The numbers that follow are not calculations or measurements: all are machine-learned estimates of what the specified method would give. Some random noise has been added.

With exchange and correlation described by ML-predicted HSE06, the binding energy (positive if they attract) (between neutral defects) for Ni_i–S_Se in 2H-tungsten diselenide is 0.47 eV.
System: the (F$_{i}$–Mg$_{Ge}$) defect complex in zinc-blende SiGe (#216, an ordered alloy); functional: ML-predicted HSE06; complex binding energy (neutral pair from neutral constituents, > 0 is attractive): 1.8 eV.
Within ML-predicted HSE06, the binding energy (positive if they attract) (between neutral defects) for Cd on Si's site next to N on Si's site in diamond cubic Si (Fd-3m) comes to about 2.51 eV.
The table lists the ML-predicted HSE06 stepwise interstitial binding energy for the TeV cluster in diamond cubic Si (Fd-3m) with Sc at an interstitial site attached (remark: all defects neutral) as 3.0 eV.
The ML-predicted HSE06 prediction for the association energy (positive if bound) for neutral defects of B on Zn's site next to interstitial Ti in wurtzite ZnO (P63mc) is 1.4 eV.
The ML-predicted HSE06 prediction for the binding energy Eb (energy cost of separating the pair) for neutral pair from neutral constituents of P on Te's site next to Si on Te's site in ZnTe (F-43m) is about 0.26 eV.
[ML-predicted r2SCAN+rVV10] The film-substrate work of separation (including relaxation, with the impurity remaining on the surface where it is more stable) for V2C(110) covered first with 1.00 ML of H and then with Ag(001) (remark: this method has passed no lab check, and failed one on pairs that react) is about 1.75 J/m^2.
The ML-predicted r2SCAN+rVV10 number for the work of separation of the interface between TiN(001) and tungsten carbide-type TaN(10-10) containing B at 0.40 monolayer coverage (remark: this method has passed no lab check, and failed one on pairs that react) is 2.4 J/m^2.
